Estimates, from a fitted model

For each compound: ML-estimated indentation hardness [gigapascals]; ML-estimated melting point [K]; ML-estimated Debye temperature [K]; ML-estimated energy of formation [eV/atom]; ML-estimated compression modulus [GPa]
TiW₂: 9 2825 363 -0.02 240
LuPr₂Si₂: 4.7 1904 277 -0.80 71
Te₄PdAu: 1.7 943 185 -0.18 52
Pt₀.₉₃Au₀.₀₇: 1.1 1839 232 0.04 280
Na₃GaFe₃P₉O₃₀: 6.8 1133 505 -2.36 62
Ca₂.₆₁Eu₁.₃₉In₃Ge₄: 2.8 1174 225 -0.60 48
Ti₀.₃₄Nb₀.₆₆C: 31 3394 829 -0.84 280
Al₂FeS₄: 3.8 1482 366 -1.15 59